Calculated results with some random noise added

Mobile interstitial As carrying total charge -1 in C in Fd-3m (diamond-cubic) was studied in approximate HSE06 (remark: The program warned of excitonic_instability at the lowest form or on the highest hop, so an electronic state may not be the lowest; At the highest saddle the closed shell isn't the lowest electronic state; If the spin changes on the way, to 2 unpaired electrons, the barrier in r2SCAN could be as low as 7.31 eV; If the spin changes on the way, to 2 unpaired electrons, the barrier in HSE06 could be as low as 7.57 eV), where its hopping barrier for long-range diffusion (in all three dimensions) equals 8.69 eV.

Interstitial Mg with charge +2 in GaSb (zinc-blende) was studied in approximate r2SCAN, where its migration barrier (in all three dimensions) equals 0.83 eV.

The +1 state of substitutional F on the O sublattice diffusing with a O vacancy in SnO2 (rutile) was studied in approximate r2SCAN (remark: The lowest form has the vacancy as far from the guest as the definition allows, so they may repel, and be kept together only by the definition; In r2SCAN, at the highest saddle, a mostly filled level lies 0.13 eV above the host's conduction edge, so with that method's gap the defect may not hold this charge there), where its migration barrier (in all three dimensions) equals 2.26 eV.

Within approximate r2SCAN, the +3 state of interstitial In in ZnS in F-43m (zinc-blende) (remark: In r2SCAN a form with the displaced host atom further from the guest, or the host further rearranged, lies up to 0.3 eV below the lowest compact form) is found to have a hopping barrier for long-range diffusion (in all three dimensions) of 1.64 eV.

Within approximate HSE06, Pd_int [0] in YOF in R-3m (rhombohedral) is found to have a migration enthalpy (within the (0 0 1) plane) of 1.5 eV.